crystal & symmetry & system & method & formation energy of a pair of neighbouring anti-site defects [eV] \\
\hline
HoPd₂Sn₂ & I4/mmm & Sn–Pd exchange defect, charge: 0 & ML-r²SCAN & 1.37 \\
CsPaAs2 & P-3m1 & Cs and Pa on each other's sites, charge: 0 & ML-r2SCAN+rVV10 & 3.65 \\
Pr₂Si₂Ni₄Ge₆Au & P3̄m1 & Au–Si exchange defect, charge: 0 & ML-r²SCAN & 0.66 \\
CdSiAs2 & I-42d & Cd and Si on each other's sites, charge: 0 & ML-r²SCAN & 1.80 \\
cesium nonachlorodibismuthate (Cs₃Bi₂Cl₉) & P3̄m1 & Bi–Cs exchange defect, charge: 0 & ML-r2SCAN+rVV10 & 2.86 \\
FeInOSe₂ & Aem2 & In–Fe exchange defect, charge: 0 & ML-r²SCAN & 0.81 \\
YPdSc & P6₃/mmc & Sc–Pd exchange defect, charge: 0 & ML-r²SCAN & 1.48 \\
Zr₂Ta₂Ti₃ & C2/m & Ta–Zr exchange defect, charge: 0 & ML-r²SCAN & -0.04 \\
ZrCrNi & Pnma & Cr–Zr exchange defect, charge: 0 & ML-r²SCAN & 1.34 \\
Rh3Si4 & Pnma & Rh and Si on each other's sites, charge: 0 & ML-r²SCAN & 2.30 \\
Sr₂MnGaSe₅ & Cmmm & Ga–Mn exchange defect, charge: 0 & ML-r2SCAN+U & 0.84 \\
Rh2MnN & Fm-3m & N and Mn on each other's sites, charge: 0 & ML-r²SCAN & 4.90 \\
ZnH₄As₂O₈ & I4̄2d & Zn–H exchange defect, charge: 0 & ML-r²SCAN & 1.09 \\
manganese monosilicide (MnSi) & P2₁3 & Mn–Si exchange defect, charge: 0 & ML-r²SCAN & 2.73 \\
Pd4Cu3Sb & Pmma & Pd and Cu on each other's sites, charge: 0 & ML-r²SCAN & 0.37 \\
Zr₅TiN₂ & Pmma & Ti–Zr exchange defect, charge: 0 & ML-r²SCAN & 0.29 \\